A fitted model's guesses for real and hypothetical materials (not simulated directly)

With ML-r2SCAN+rVV10, we obtain for VLi₃Ba₃Te₃S₁₃ [R3m] (temp. 300 K) an isotopically pure lattice thermal conductivity of 0.57 W/(m K).
With ML-r²SCAN, we obtain for ZnIr2S4 [Fd-3m] (at 300 K) an isotopically pure lattice thermal conductivity of 32.2 W/(m K).
With ML-r²SCAN, we obtain for UBiBaCsO₇ [P2₁/m] a mean lattice thermal conductivity with one isotope of each element at 300 K by the Boltzmann equation in r2SCAN of 1.39 W/(m K).
Calculations on Pd₄Be₇CaSe₁₀O₂ [Pc] (temperature: 300) with ML-r²SCAN yield a mean lattice thermal conductivity with one isotope of each element at 300 K by the Boltzmann equation in r2SCAN of 3.3 W/(m K).